Properties predicted by machine learning

At the ML-r2SCAN meta-GGA level, Li<sub>6</sub>NNbO<sub>10</sub>V<sub>2</sub> (Pa-3, No. 205) shows a formation energy of -2.38 eV per atom.

At the ML-RPBE level, the (010) facet of RhV (Pnma, No. 62) shows a RPBE-calculated hydrogen adsorption energy ΔE_H* of -0.60 eV.

According to ML-r2SCAN with HSE06 band edges, F on the O site in B<sub>6</sub>CaO<sub>18</sub>Sr<sub>6</sub>Zr (R-3, No. 148) (Δμ at the growth limit of lowest defect ΔH<sub>f</sub>) (remark: further charges may be stable) has a formation energy (E<sub>F</sub> = E<sub>g</sub>/2) of 0.32 eV.

According to ML-r2SCAN meta-GGA, the (100) facet of FeLaO<sub>3</sub> (Pnma, No. 62) has an ionization potential (IP) of 5.31 eV.